# Neural-network predictions for materials that may not exist

Calculations on Cs5HfCuTe2S3 in P4/mnc, No. 128 with ML-HSE06 yield a clamped-ion dielectric permittivity ε(∞) of 3.96.
With ML-G0W0 with spin-orbit coupling, we obtain for BiZn3O3F5 in P2/m, No. 10 a predicted energy band gap of 2.24 eV.
Calculations on P4/mmm NbRu(101) on R-3m TlBiTe2(0001) with ML-r²SCAN+rVV10 (remark: this method failed a lab check) yield a work of separation of 1.55 J m-2.
With ML-r2SCAN, we obtain for CaMgY4O8 in R3m, No. 160 a m_e* of 0.54 m₀.
Calculations on a Hf9Nb11Si12Ge4(101) slab in I4/mmm, No. 139 with ML-r2SCAN yield a work function φ of 4.13 eV.
Calculations on the orthorhombic Mg2SiO4(101)/trigonal MgI2(0001) heterointerface with ML-r²SCAN+rVV10 with HSE06 band edges yield a valence band offset of the film with respect to the substrate of 0.40 eV.
Calculations on BaLa2NdGdO7 in Ama2, No. 40 with ML-r2SCAN yield a ΔE_f of -3.52 eV/atom.
With ML-r2SCAN, we obtain for BiMg7O3Cl13 in P21/m, No. 11 a r2SCAN high-frequency relative permittivity of 3.02.